Formula & Space group & System & Functional & Remark & Result \\
\hline
amorphous Ni63B27Ba10 oxide & - & - & ML-r2SCAN+rVV10 & a learned potential made the glass & density 4.62 g/cm^3 \\
SrSc2S4 & Pnma & Br_S defect & ML-r2SCAN with HSE06 band edges & further charges may be stable & (+1/0) charge transition level above the VBM 2.33 eV \\